Surrogate-model predictions

## yttrium monosilicide (010) [Cmcm] deposited on gold(111) [Fm-3m]
ML-estimated r2SCAN+rVV10 results
separation work: 2.5 J m-2

## barium carbonate (001) [Pnma] deposited on samarium oxysulfide (0001) [P-3m1]
ML-estimated r2SCAN+rVV10 results
separation work: 0.4 J m-2

## interface between potassium(110) and orthorhombic perovskite-type calcium zirconate (001)
ML-estimated r2SCAN+rVV10 results
remark: this method failed a lab check: a work of adhesion's change between two substrates
ideal work of separation (W<sub>sep</sub>): 0.5 J m-2

## BaNb<sub>7</sub>O<sub>9</sub>(001) [P4/mmm] deposited on boron arsenide (100) [F-43m]
ML-estimated r2SCAN+rVV10 results
remark: this method failed a lab check: work of separation
separation work: 1.3 J m-2